Surrogate-model predictions for known or invented materials (not first-principles results).

Pt3Zn [Pm-3m], (111) surface
functional: an ML model of the study of adsorption in HSE06+D4 (starting from r2SCAN's structures)
E_ads(O) from HSE06+D4: 1.20 eV

GdNbSn2 [R-3m]
functional: ML-r2SCAN meta-GGA
predicted energy band gap: 0.00 eV

Zr2Ba2AuSiC [C2/m]
functional: ML-r2SCAN meta-GGA
bulk elastic modulus: 53 GPa

Ag2F(10-10) (P-3m1)/Cu2CdSiSe4(010) (Pmn21)
functional: ML-r2SCAN+rVV10 with HSE06 band edges
remark: this method failed a lab check
n-type barrier height: 0.72 eV

glassy Fe-Nb-B (16 at.% Nb and 10 at.% B, balance Fe)
functional: ML-r2SCAN meta-GGA
remark: a learned potential made the glass
density: 7.77 g/cm³

Ba3In2O6(001) (I4/mmm)/TaN(10-11) (P-62m)
functional: ML-r2SCAN+rVV10
remark: this method failed a lab check
W_sep: 1.90 J/m^2

Li2MgBr4 [Fmmm], Li(i)
functional: ML-DD-RSH-CAM
remark: further charges may be stable
(0/+) CTL above the VBM: 6.31 eV

LaBiO3 [R3c]
functional: ML-HSE06 hybrid DFT
ε_∞: 4.54

junction between La0.5Y0.5Al0.25Sc0.75O3 and KxNa1−xSbO3 (x = 0.5) on SrTiO3(001)
functional: an ML model of a dielectric-dependent hybrid + spin-orbit coupling
remark: this method failed a lab check
valence band step from K0.5Na0.5SbO3 to La0.5Y0.5Al0.25Sc0.75O3: 0.66 eV

Ba8Bi5I [I-4]
functional: ML-r2SCAN meta-GGA
bulk elastic modulus: 24.5 GPa

arsenic trisulfide [P-1], C(As)
functional: ML-r2SCAN+rVV10 with HSE06 band edges
remark: further charges may be stable
acceptor ionization energy (-/0): 0.94 eV

Ba2Mo2O3(O2)F8 [P21]
functional: ML-r2SCANh
predicted energy band gap: 3.83 eV

La2AgCuO2Po2 [P-4m2]
functional: ML-r2SCAN meta-GGA
elastic shear modulus: 28.7 GPa

Y3NiPd2 [P4/mmm]
functional: ML-r2SCAN meta-GGA
bulk elastic modulus: 95 GPa

SrCaPd2Rh4 [Amm2], (001) surface
functional: ML-r2SCAN meta-GGA
vacuum work function: 2.47 eV

CsSrHoS3 [C2/m]
functional: ML-r2SCAN meta-GGA
valence-band hole effective mass: 1.23 m0

Pd(100) (Fm-3m)/Ca4Sb2O(001) (I4/mmm)
functional: ML-r2SCAN+rVV10 with HSE06 band edges
remark: this method failed a lab check
n-type barrier height: 0.46 eV

Sr2ZnSbAs [Cmc21]
functional: ML-r2SCAN and r2SCAN+rVV10
ε_∞: 9.3

SmMg2SeS2 [P-3m1], (10-12) surface
functional: ML-r2SCAN meta-GGA
surface energy per unit area: 0.50 J/m^2

La3CuSnTe7 [P63], (10-10) facet
functional: ML-r2SCAN meta-GGA
ionization potential: 5.17 eV

AlInAs2(100) (P-4m2) [zincblende (110)] covered by SnO(001) (P4/nmm)
functional: ML-r2SCAN+rVV10 with HSE06 band edges
valence band step from AlInAs2 to SnO: 0.34 eV

Na2Li3Am6Ir9O30 [Cm], (001) facet
functional: an ML model of the study of adsorption in HSE06 (starting from r2SCAN's structures)
Cl adsorption energy (HSE06): -0.50 eV

(Al0.85Sc0.15)2O3 glass
functional: ML-r2SCAN meta-GGA
remark: a learned potential made the glass
static dielectric constant: 10.0

FrLiMgTe2 [R-3c]
functional: ML-r2SCAN meta-GGA
bulk elastic modulus: 20.0 GPa